Machine-learning estimates, not calculations

{"formula": "monoclinic HfO2", "case": "substitutional Ti on the Hf sublattice paired with a Ni_i interstitial", "xc": "estimated HSE06", "neutral-state association energy [eV]": 0.58}